Predictions of a model fitted to DFT for materials that may not exist

When HfTi7Si8O28 (C2) is calculated with ML-r2SCAN+U (remark: without LO-TO splitting), the maximum zone-center phonon frequency (no LO-TO splitting) is 1125 cm⁻¹.